formula	method	result
In0.875Ga0.125As/In0.6875Al0.3125As on In0.75Al0.25As(001)	ML-HSE06 with spin–orbit coupling	predicted Eg(In₀.₆₈₇₅Al₀.₃₁₂₅As) 0.94 eV
interface of AlSb₀.₈₇₅As₀.₁₂₅ with Ga₀.₈₇₅In₀.₁₂₅Sb, (001) orientation, at the in-plane lattice constant of Al₀.₀₆₂₅Ga₀.₉₃₇₅Sb	ML-HSE06 with spin–orbit coupling	predicted Eg(In₀.₁₂₅Ga₀.₈₇₅Sb) 0.450 eV
interface of Ga₀.₁₈₇₅In₀.₈₁₂₅As with Al₀.₇₅Ga₀.₂₅As₀.₀₆₂₅Sb₀.₉₃₇₅, (001) orientation, at the in-plane lattice constant of In₀.₆₂₅Al₀.₃₇₅As	ML-HSE06 with spin–orbit coupling	predicted Eg(Al₀.₇₅Ga₀.₂₅As₀.₀₆₂₅Sb₀.₉₃₇₅) 1.13 eV
interface of InP with In₀.₃₇₅Al₀.₅Ga₀.₁₂₅As, (001) orientation, at the in-plane lattice constant of GaAs	ML-HSE06 with spin–orbit coupling	predicted Eg(In₀.₃₇₅Al₀.₅Ga₀.₁₂₅As) 1.56 eV